According to ML-r2SCAN and r2SCAN+rVV10, cubic Ag3VTe4 (P-43m) has a highest longitudinal-optic (LO) polar mode frequency of 254 cm⁻¹. At the ML-DFT (r2SCAN) level, monoclinic CaCu7Br16O48 (C2/m) shows a highest LO phonon frequency at Γ of 931 cm⁻¹. According to ML-r2SCAN+U, orthorhombic Cu3Mn9Hf16 (Pmmm) has a ferromagnetic stabilization energy relative to the lowest competing magnetic order of -9 meV per magnetic atom. At the ML-DFT (r2SCAN) level, orthorhombic MgMnZrO4 (Imma) shows a Young modulus of 160 GPa. According to ML-r2SCAN+rVV10, tetragonal AgMn2YTe4 (I-42m) has a splitting between the top valence band and the next same-spin band of 0.020 eV. According to ML-DFT (r2SCAN), cubic Zn5Pt10Ge16 (F-43m) has a spectral reflectance R(λ) at 450 nm of 51.7 %. According to ML-r2SCAN shifted to the HSE06 gap, orthorhombic KPO3 (Pnma) has a refractive index along the c axis at 589 nm of 1.52. According to ML-r2SCAN with HSE06 band edges, La(Ca) in trigonal ordered Ba0.5Ca0.5ZnOSe (P3m1) (remark: further charges may be stable) has a (0/+) level's depth below the conduction band minimum of 0.02 eV. According to ML-DFT (r2SCAN), orthorhombic ScNiAgZn (Pbcn) has a Pugh ratio (K/G) of 3.49. According to ML-DFT (r2SCAN), monoclinic BaSr4LaHo2Pt2 (C2) has an interband ε2 at 5 eV of 3.50. According to ML-DFT (r2SCAN), hexagonal Zr9Ni4B (P63/mmc) has an interband ε2 at 1 eV of 48.4. According to ML-DFT (r2SCAN), monoclinic Sr6Nb2SbN9 (P21/c) (at 300 K) has a median phonon lifetime (heat-carrying modes) of 7.4 ps.